Machine-learning estimates, not calculations

ML-predicted HSE06 predicts that the Hf_Al-K_i pair in alpha-Al2O3 (R-3c) has a binding energy (attraction positive) for Hf_Al(-1) + K_i(-1) → Hf_Al–K_i(-2) of 1.63 eV.
surrogate HSE06 gives substitutional S on the O sublattice next to Sr substituting for Zr in monoclinic ZrO2 (remark: shallow levels aren't counted) a charge transition level (0/-2) below the conduction band minimum of 2.75 eV.
ML-predicted HSE06 predicts that a Zn monovacancy complexed with vanadium at an interstitial site in wurtzite ZnO has a binding energy E_b ((V_Zn-vanadium_i)^× formed from V_Zn′′ + vanadium_i^••, isolated defects minus complex) of 3.99 eV.
estimated HSE06 predicts that O-site Si with an adjacent O vacancy [0] in polar orthorhombic HfO2 has a migration barrier of 2.33 eV.
ML-HSE06 gives Si on Ga's site next to interstitial Mn in β-Ga2O3 (C2/m) (remark: shallow levels aren't counted) a thermodynamic charge transition level (+4/+3) from the valence band of 1.14 eV.
ML-estimated HSE06 gives Be in interstitial configuration, q = 0 in ZnS (F-43m) (zinc-blende) a migration barrier of 0.92 eV.
ML-HSE06 gives the nearest-neighbour configuration of interstitial F and an extra Cl atom between lattice sites in diamond cubic Si a binding energy (positive if they attract) (between neutral defects) of 1.94 eV.
estimated HSE06 gives an extra, interstitial H atom beside Ba in place of one Ge atom in diamond-cubic Ge (Fd-3m) an association energy for Ba_Ge(0) + H_i(+1) → Ba_Ge–H_i(+1) of 1.17 eV.
estimated HSE06 predicts that lutetium substituting for gallium next to a fluorine atom at an interstitial site in α-GaN has a binding energy (positive if they attract) (Lu_Ga(0) + F_i(+1) → Lu_Ga–F_i(+1)) of 0.49 eV.
ML-HSE06 gives the Hf_Mo-Li_i complex in bulk 2H-MoS2 an energy gain upon Hf_Mo(-1) + Li_i(+1) → Hf_Mo–Li_i(0) of 0.49 eV.
estimated HSE06 gives Hf_C bound to a nearest-neighbour C vacancy carrying total charge -1 in 3C-SiC a migration energy of 4.45 eV.
surrogate HSE06 gives the interstitial Si atom, q = +2 in HfZrO4 (Pc) (ordered ferroelectric) a kinetic barrier to long-range diffusion of 1.78 eV.
ML-HSE06 gives a nearest-neighbor pair of a carbon atom occupying an oxygen site and an arsenic atom occupying an oxygen site in hexagonal La2O3 (P-3m1) a binding energy (attraction positive) for As_O(+2) + C_O(+6) → As_O–C_O(+8) of -0.48 eV.
surrogate HSE06 predicts that Ga on the O site paired with Sn in place of one Zr atom in ZrSiO4 (I41/amd) has a defect-pair binding energy for Ga_O(-1) + Sn_Zr(0) → Ga_O–Sn_Zr(-1) of 0.96 eV.
estimated HSE06 gives one As atom in place of a host O atom next to Mo on the In sublattice in bixbyite In2O3 (remark: shallow levels aren't counted) a ε(+8/+6) referenced to the valence band edge of 0.51 eV.
ML-HSE06 predicts that a complex of substitutional F on the O sublattice and N in place of one O atom in rutile TiO2 (remark: shallow levels aren't counted) has an energy of the +8/+6 transition above the valence band top of 0.48 eV.
ML-predicted HSE06 gives O at a site normally held by C directly beside interstitial F in C (Fd-3m) (remark: shallow levels aren't counted) a ε(+1/0) referenced to the valence band edge of 1.85 eV.
ML-HSE06 predicts that an extra, interstitial N atom beside B on the Si site in α-quartz SiO2 has a binding energy of the pair in charge state 0 of 2.75 eV.
surrogate HSE06 gives the nearest-neighbour pair of the Te-on-O substitution and the Cd-on-Be substitution in wurtzite BeO an energy gain upon Cd_Be(+1) + Te_O(+2) → Cd_Be–Te_O(+3) of 0.75 eV.
ML-estimated HSE06 predicts that a single As atom replacing Ga as a nearest neighbour of the In-on-Ga substitution in zinc-blende GaAs (F-43m) has a binding energy in the neutral charge state of 0.08 eV.
ML-predicted HSE06 gives a nearest-neighbor pair of Y replacing a Hf atom and Ge on the Si site in hafnon, HfSiO4 a binding energy for E_F pinned at the conduction band's bottom of -0.46 eV.
estimated r2SCAN gives Cl_O + V_O complex [+3] in MgO (Fm-3m) (rock-salt) a hopping barrier for long-range diffusion of 2.26 eV.
estimated HSE06 gives Se on the O site paired with a O vacancy with charge +2 in GeO2 (rutile) a migration enthalpy of 2.79 eV.
estimated HSE06 predicts that B_int [+1] in fluorite CaF2 has a hopping barrier for long-range diffusion of 1.01 eV.